## Ba2ScRhO6 [P4/mmm]
ML-GGA-PBEsol results
resistivity at 300 K: 67 μΩ cm

## PdPtAuSn [I-4m2]
ML-r²SCAN results
formation energy: -0.3 eV per atom

## La1 O9 Sb3 [Cmcm, no. 63], substitutional sulfur impurity at the oxygen site, at the chemical potential limit most favorable to the defect
ML-r2SCAN with HSE06 band edges results
remark: further charges may be stable
formation energy with Fermi level in mid gap: 2.6 eV

## (10-1)-oriented H1 La2 O6 Sb1 surface [P21/c, no. 14], from the bulk band edges
ML-HSE results
ionization potential: 7.0 eV

## Bi4 Cu2 Sn1 [R3m, no. 160]
ML-r2SCAN+rVV10 results
formation energy: 0.1 eV per atom

## Cs1 F6 Sb1 [R-3m, no. 166]
ML-r²SCAN results
predicted band gap: 6.2 eV

## Cs4K2BiP [P-6m2], neutral P vacancy, P-rich
ML-r2SCAN+rVV10 results
formation energy: 1.9 eV

## glassy (SiO2)0.621(Ta2O5)0.234(La2O3)0.145
ML-r²SCAN results
remark: a learned potential made the glass
predicted gap with tail states: 4.0 eV